crystalline Al electrode on a-SiO2
functional: ML-r2SCAN meta-GGA
remark: a learned potential made the glass
unrelaxed work of separation: 0.87 J/m²

BaCa4Au2O8 (space group I4/mmm), Au on the Ba site
functional: ML-HSE06 hybrid DFT
remark: further charges may be stable
transition level above valence band (0/-1): 1.44 eV

V4Ag6Se3O22 (space group P3m1)
functional: ML-r2SCAN meta-GGA
remark: without LO-TO splitting
highest zone-center phonon: 937 cm-1

Ba11Si2Sn2O19 (space group P-43n)
functional: ML-HSE06 hybrid DFT
predicted band gap: 4.27 eV

LaSiTe3 (space group P-31m), neutral Te vacancy, Te-rich
functional: ML-HSE06+D3
formation energy: 2.49 eV

film of Pt(111) on La2SiO5(−101)
functional: ML-r2SCAN+rVV10 with HSE06 band edges
electron barrier: 3.75 eV

AlPdZr2F11 (space group P-31m)
functional: ML-HSE06 hybrid DFT
electronic permittivity: 2.37

Al0.125Ga0.875As0.5625P0.4375/InP, coherently strained to (001)-oriented InP
functional: ML-HSE06+SOC
remark: this method failed a lab check
electron barrier from the first layer into the second: -0.18 eV

AgGaO2 (space group P63/mmc), (10-10)-oriented surface, from the bulk band edges
functional: ML-HSE06 hybrid DFT
ionization potential: 6.51 eV

glassy As6Ga4Sb22Se68
functional: an ML model of a learned potential
density: 4.92 g/cm³

Co3Pt2Mn (space group P4/mmm)
functional: ML-r2SCAN meta-GGA
shear modulus: 94 GPa

Y5Zn2In (space group P42mc)
functional: ML-r2SCAN meta-GGA
shear modulus: 32.6 GPa

Ba3CaMg6Cl18F2 (space group P-1)
functional: ML-r2SCAN meta-GGA
mean lattice thermal conductivity with one isotope of each element at 300 K by the Boltzmann equation in r2SCAN: 0.79 W/(m K)

amorphous Nb80Mo20 oxide
functional: ML-r2SCAN with HSE06's shift
remark: a learned potential made the glass; this method failed a lab check
predicted Tauc gap: 4.01 eV

In0.125Ga0.875As0.625Sb0.375/InAs, coherently strained to (001)-oriented GaAs
functional: ML-HSE06+SOC
remark: this method failed a lab check
electron barrier from the first layer into the second: -0.61 eV

Mo(111)/1L α-In2Se3 (octahedral In down) junction
functional: ML-r2SCAN+rVV10
unrelaxed work of separation: 4.28 J/m²

CaMg3SiN4 (space group I41/a), Li-on-Ca substitution
functional: ML-r2SCAN with HSE06 band edges
remark: further charges may be stable
transition level above valence band (0/-1): 0.66 eV

Ba0.5Sr0.5TiO3/LaAl0.5In0.5O3, coherently strained to (001)-oriented SrHfO3
functional: an ML model of a dielectric-dependent hybrid+SOC
remark: this method failed a lab check
hole barrier from the first layer into the second: 0.53 eV

glassy Se20Si42Ta38
functional: ML-r2SCAN+rVV10
remark: a learned potential made the glass
density: 9.01 g/cm³

Pt3Cr electrode on a-ZrO2
functional: ML-r2SCAN meta-GGA
remark: a learned potential made the glass
unrelaxed work of separation: 2.10 J/m²

Rb2IrBr2F4 (space group C2/m)
functional: ML-r2SCAN meta-GGA
hole mass: 6.4 m_e

Zr5AsC6 (space group C2/m), (001)-oriented surface
functional: an ML model of the study of adsorption in HSE06+D4 (starting from r2SCAN+rVV10's structures)
adsorption energy of S by HSE06+D4: -1.78 eV

Zr2Fe3Si (space group Cmcm), (001) surface
functional: ML-r2SCAN meta-GGA
work function: 3.65 eV

Ta(110)/1L ZrSe2 junction
functional: ML-r2SCAN+rVV10
unrelaxed work of separation: 2.31 J/m²